Rough figures, taken from calculations and perturbed at random

{"compound": "ordered crystalline InGaZnO4", "system": "interstitial beryllium diffusion, q = +2", "method": "approximate DFT-r2SCAN", "migration energy (Em) parallel to [0 1 0] [eV]": 1.25}
{"compound": "fluorite-type CaF2", "system": "interstitial chlorine diffusion, q = +1", "method": "approximate DFT-r2SCAN", "3D migration barrier [eV]": 1.23}
{"compound": "LaAlO3", "space_group": "R-3c", "system": "N migration by the interstitial mechanism, rhombohedral, charge -1", "method": "approximate DFT-r2SCAN", "3D migration barrier [eV]": 0.78}
{"compound": "zincblende ZnSe", "system": "interstitial ruthenium diffusion, q = +2", "method": "approximate DFT-r2SCAN", "remark": "The program warned of excitonic_instability at the lowest form or on the highest hop, so an electronic state may not be the lowest; At the highest saddle the closed shell isn't the lowest electronic state; If the spin changes on the way, to 2 unpaired electrons, the barrier in r2SCAN in the smaller cell could be as low as 1.50 eV; If the spin changes on the way, to 4 unpaired electrons, the barrier in r2SCAN could be as low as 1.34 eV", "3D migration barrier [eV]": 2.19}